According to ML-r²SCAN, TiHf2N4 (R-3m) (temperature: 300) has an average LTC at 300 K excluding isotope scattering, from r2SCAN Boltzmann transport calculations of 4.3 W/m-K.
According to ML-r²SCAN, Zn4MgRb16P8 (R-3m) (temperature: 300) has an average LTC at 300 K excluding isotope scattering, from r2SCAN Boltzmann transport calculations of 0.48 W/m-K.